Calculated results with some random noise added

Within approximate HSE06, substitutional P on the Si site in the first coordination shell of substitutional N on the O site in HfSiO4 (space group I41/amd) is found to have a charge-conserving binding energy for N_O(0) + P_Si(+1) → N_O–P_Si(+1) of -0.16 eV.
A missing O atom beside a Ti atom occupying a Hf site in o-HfO2 (space group Pca21) was studied in approximate HSE06, where its binding energy (positive if they attract) (Ti_Hf(-1) + v_O(0) → Ti_Hf–v_O(-1)) equals 0.33 eV.
A vacancy left by a missing O atom and a single La atom replacing Al on neighbouring sites in α-Al2O3 was studied in approximate HSE06, where its binding energy (positive if they attract) (La_Al(0) + v_O(0) → La_Al–v_O(0)) equals 0.98 eV.
A complex of Ge replacing a Si atom and interstitial F in silicon was studied in approximate HSE06, where its binding energy (positive if they attract) (Fermi level at the valence band's top) equals 0.41 eV.
A Sc atom occupying a Si site beside substitutional C on the Si sublattice in 4H-SiC was studied in approximate HSE06, where its pair binding energy at total charge +1 equals 0.79 eV.
Within approximate HSE06, the Be_Ga-H_i pair in zinc-blende GaAs (space group F-43m) is found to have a binding energy at E_F = the conduction band's bottom of -0.13 eV.
Within approximate HSE06, the O vacancy in the first coordination shell of a vacant O site in HfZrO4 (space group Pc) (an ordered alloy) is found to have an energy released by the reaction v_O(-1) + v_O(-1) → v_O–v_O(-2) of 0.17 eV.
The first-neighbour pair formed by substitutional Li on the Ga site and B on the Ga sublattice in wurtzite GaN was studied in approximate HSE06, where its neutral complex dissociation energy equals 0.51 eV.
Phosphorus in place of one silicon atom next to substitutional tin on the silicon sublattice in α-quartz SiO2 was studied in approximate HSE06, where its stabilization energy of the pair in P_Si(+1) + Sn_Si(0) → P_Si–Sn_Si(+1) equals 0.13 eV.
Within approximate HSE06, Al substituting for Ga next to a missing O atom in beta-Ga2O3 (space group C2/m) is found to have a binding energy at E_F = the conduction band's bottom of 0.2 eV.
Sc on Mg's site next to Ti on Mg's site in MgO (space group Fm-3m) was studied in approximate HSE06, where its fixed-charge binding energy for Sc_Mg(+1) + Ti_Mg(+1) → Sc_Mg–Ti_Mg(+2) equals -0.55 eV.
Within approximate HSE06, a complex of one W atom in place of a host In atom and F at an interstitial site at nearest-neighbour separation in InGaZnO4 (space group P2/m) (an ordered alloy) (remark: F_i can rearrange into a lower defect) is found to have a binding energy (Fermi level at the conduction band's bottom) of 0.59 eV.
Ti occupying one Zr site in the first coordination shell of one Mg atom in place of a host Zr atom in monoclinic ZrO2 was studied in approximate HSE06, where its pair binding energy for a Fermi level at mid-gap equals 0.31 eV.